Surrogate-model predictions

Compound	Theory	Remark	Work of separation [J/m²]
cubic PtSn2(111)/rhombohedral RbHoS2(0001) interface	estimated r2SCAN+rVV10	this method failed a lab check: work of separation	0.3
trigonal SnS2(0001)/rhombohedral YI3(0001) interface	estimated r2SCAN+rVV10	-	0.2
tetragonal FePt(100)/hexagonal Ti2InN(10-10) interface	estimated r2SCAN+rVV10	-	2.9
cubic TiRu(100)/cubic Fe(110) interface	estimated r2SCAN+rVV10	-	4.5